Surrogate-model predictions

1. 4H-silicon carbide, tungsten replacing carbon adjacent to titanium replacing silicon (WC–TiSi): ML-predicted HSE06 binding energy (positive if they attract) (Ti_Si(0) + W_C(0) → Ti_Si–W_C(0)) 1.14 eV
2. ordered Hf0.5Zr0.5O2 (space group Pc, #7), tantalum replacing zirconium adjacent to indium replacing zirconium (TaZr–InZr), compositionally ordered alloy: estimated HSE06 binding energy (positive if they attract) (between neutral defects) 4.27 eV
3. h-boron nitride, hafnium replacing boron adjacent to beryllium replacing boron (HfB–BeB): ML-predicted HSE06 binding energy (positive if they attract) (Be_B(-1) + Hf_B(0) → Be_B–Hf_B(-1)) 0.41 eV
4. anatase TiO2 (space group I41/amd), Ge on Ti's site next to interstitial Na: ML-predicted HSE06 binding energy (positive if they attract) (Fermi level at the host's own trapped hole's level) 0.11 eV
5. cubic diamond (carbon), nickel interstitial defect adjacent to a substitutional aluminum impurity (Ni_i–Al_C): ML-estimated HSE06 binding energy (positive if they attract) (Fermi level at the valence band's top) 1.87 eV
6. IGZO (space group P2/m, #10), vanadium interstitial defect adjacent to an oxygen interstitial, compositionally ordered alloy: ML-HSE06 binding energy (positive if they attract) (between neutral defects) 2.04 eV
7. C-type yttria, carbon interstitial defect adjacent to aluminum replacing yttrium (C_i–Al_Y): surrogate HSE06 binding energy (positive if they attract) (Al_Y(0) + C_i(+4) → Al_Y–C_i(+4)) 1.73 eV
8. zinc-blende gallium(III) arsenide (space group F-43m, #216), iron interstitial defect adjacent to copper replacing gallium (Fe_i–Cu_Ga): ML-estimated HSE06 binding energy (positive if they attract) (Cu_Ga(-2) + Fe_i(+1) → Cu_Ga–Fe_i(-1)) 0.93 eV
9. zinc-blende InP (space group F-43m), C on In's site next to C on In's site: ML-estimated HSE06 binding energy (positive if they attract) (between neutral defects) 1.31 eV
10. diamond cubic Si (space group Fd-3m), interstitial Na next to interstitial O: ML-predicted HSE06 binding energy (positive if they attract) (Fermi level at the valence band's top) 0.35 eV
11. cuprite (copper(I) oxide), chromium interstitial defect adjacent to strontium replacing copper (Cr_i–Sr_Cu): surrogate HSE06 binding energy (positive if they attract) (between neutral defects) 0.7 eV
12. beta-Si3N4 (space group P63/m), Sn on Si's site next to Zr on Si's site: ML-HSE06 binding energy (positive if they attract) (Sn_Si(-2) + Zr_Si(0) → Sn_Si–Zr_Si(-2)) 0.48 eV
13. bixbyite indium(III) oxide (space group Ia-3, #206), sodium replacing indium adjacent to hafnium replacing indium (NaIn–HfIn): estimated HSE06 binding energy (positive if they attract) (Hf_In(+1) + Na_In(-2) → Hf_In–Na_In(-1)) 1.01 eV
14. β-Ga2O3 (space group C2/m), C on O's site next to a vacancy of Ga: ML-HSE06 binding energy (positive if they attract) (Fermi level at mid-gap) 6.86 eV
15. alpha-aluminum oxide (space group R-3c, #167), chromium interstitial defect adjacent to a vacancy on the oxygen sublattice (Cr_i–V_O): ML-estimated HSE06 binding energy (positive if they attract) (Fermi level at the conduction band's bottom) 2.39 eV
16. zircon-type hafnium orthosilicate, silicon-on-hafnium antisite adjacent to gallium replacing hafnium (SiHf–GaHf): ML-predicted HSE06 binding energy (positive if they attract) (between neutral defects) 0.71 eV